Cs₃VO₂S₂ (Imm2, No. 44), Va_S
functional: ML-r²SCAN+rVV10 with HSE06 band edges
remark: further charges may be stable
donor level (+/0) above Ev: 2.48 eV

cubic MgO₂, N_O
functional: ML-r²SCAN with HSE06 band edges
remark: further charges may be stable
donor level (+/0) above Ev: 1.43 eV

RuTe2 (Pa-3), interstitial H
functional: ML-HSE06
remark: further charges may be stable
donor level (+/0) above Ev: 0.78 eV

AgAlP2S6 (P-31c), interstitial Al
functional: ML-DD-RSH-CAM
remark: further charges may be stable
donor level (+/0) above Ev: 2.64 eV

HgRh₂Se₄ (Fd-3m, No. 227), Eu_Hg
functional: ML-DD-RSH-CAM
remark: further charges may be stable
donor level (+/0) above Ev: 0.39 eV

InGaAlSb₃ (Imm2, No. 44), Sn_In
functional: ML-r²SCAN+rVV10 with HSE06 band edges
remark: further charges may be stable
donor level (+/0) above Ev: 0.93 eV

Mg₂ZnSeS₂ (Cmc2₁, No. 36), Te_Mg
functional: ML-HSE06
remark: further charges may be stable
donor level (+/0) above Ev: 1.35 eV

TeSe₅ (C2, No. 5), Br_Se
functional: ML-HSE06
remark: further charges may be stable
donor level (+/0) above Ev: 0.74 eV

Cu₂MoGaO₄ (P-3m1, No. 164), v_O
functional: ML-r²SCAN with HSE06 band edges
remark: further charges may be stable
donor level (+/0) above Ev: 0.50 eV

Rb₃GePSe₇ (P-1, No. 2), Br_Se
functional: ML-r²SCAN+rVV10 with HSE06 band edges
remark: further charges may be stable
donor level (+/0) above Ev: 1.12 eV

TlRe₃S₄Cl₂ (P-1, No. 2), v_S
functional: ML-r²SCAN+rVV10 with HSE06 band edges
remark: further charges may be stable
donor level (+/0) above Ev: 0.54 eV

C16H12N2O5Zn (P21), La on H's site
functional: ML-r²SCAN with HSE06 band edges
remark: further charges may be stable
donor level (+/0) above Ev: 2.35 eV